# Approximate values from a learned model for materials that may not exist (not calculations)

At the ML model of a learned potential level, amorphous La0.48Si0.28Al0.24O1.64 shows a density of 4.62 g/cm³.
According to an ML model of a learned potential, amorphous Si0.65Ta0.26Sc0.09O2.085 has a density of 3.58 g/cm³.
At the ML model of a learned potential level, amorphous Ga32Ge21Se35Te12 shows a density of 4.80 g/cm³.
According to an ML model of a learned potential, amorphous As15Ga17Ge13Se55 has a density of 4.49 g/cm³.
At the ML model of a learned potential level, amorphous Ga14Ge36S50 shows a density of 3.60 g/cm³.
According to an ML model of a learned potential, amorphous Si85Cu9La6 oxide has a density of 2.49 g/cm³.
According to an ML model of a learned potential, amorphous As12Se64Te24 has a density of 4.64 g/cm³.
According to an ML model of a learned potential, amorphous Si0.65Mg0.24Sc0.11O1.705 has a density of 2.52 g/cm³.
According to an ML model of a learned potential, amorphous Ge0.45Ta0.34Y0.14Ti0.07OxNy (N/(N+O) = 0.25) has a density of 5.54 g/cm³.
According to an ML model of a learned potential, amorphous S12Sb36Se52 has a density of 4.92 g/cm³.
According to an ML model of a learned potential, amorphous Si0.8Al0.2OxNy (N/(N+O) = 0.23) has a density of 2.53 g/cm³.
According to an ML model of a learned potential, amorphous Al43Y35Si13Ti9 oxide has a density of 3.81 g/cm³.
According to an ML model of a learned potential, amorphous Si0.56Ca0.44O1.56 has a density of 2.86 g/cm³.
At the ML model of a learned potential level, amorphous Al0.77Si0.17Ti0.06O1.615 shows a density of 2.83 g/cm³.
According to an ML model of a learned potential, amorphous Se71Al23Mg6 oxynitride with 17% N has a density of 3.63 g/cm³.
According to an ML model of a learned potential, amorphous Si0.4Al0.39Sc0.21O1.7 has a density of 2.74 g/cm³.
At the ML model of a learned potential level, melt-quenched amorphous La2O3-doped SiO2 (3.6 mol% La2O3) shows a density of 2.45 g/cm³.
At the ML model of a learned potential level, amorphous As83Y17 oxynitride with 9% N shows a density of 4.02 g/cm³.
At the ML model of a learned potential level, amorphous Ti0.69Si0.26Sc0.05O1.975 shows a density of 3.61 g/cm³.
At the ML model of a learned potential level, amorphous Ga16Sb6Se40Si13Te25 shows a density of 4.45 g/cm³.
According to an ML model of a learned potential, amorphous Sc49Al30Ti21 oxide has a density of 3.74 g/cm³.
According to an ML model of a learned potential, amorphous Sr0.51La0.27Si0.22O1.355 has a density of 4.62 g/cm³.
According to an ML model of a learned potential, amorphous Bi39Sb9Se17Te35 has a density of 5.76 g/cm³.
At the ML model of a learned potential level, amorphous Si0.73Sr0.27O1.73 shows a density of 2.89 g/cm³.
According to an ML model of a learned potential, amorphous Al0.78Sc0.22O1.5 has a density of 3.15 g/cm³.
At the ML model of a learned potential level, amorphous Si0.57Al0.28Y0.15O1.785 shows a density of 2.80 g/cm³.
At the ML model of a learned potential level, amorphous Ge20S14Se66 shows a density of 3.68 g/cm³.
At the ML model of a learned potential level, amorphous Al0.64Si0.36OxNy (N/(N+O) = 0.36) shows a density of 2.88 g/cm³.
At the ML model of a learned potential level, amorphous Si0.7Al0.11Ti0.1Y0.09OxNy (N/(N+O) = 0.05) shows a density of 2.61 g/cm³.
According to an ML model of a learned potential, amorphous Si0.75Ta0.18Ti0.07O2.09 has a density of 3.10 g/cm³.
According to an ML model of a learned potential, amorphous Mg83Al17 oxide has a density of 2.92 g/cm³.
At the ML model of a learned potential level, amorphous As13Ge16S71 shows a density of 2.49 g/cm³.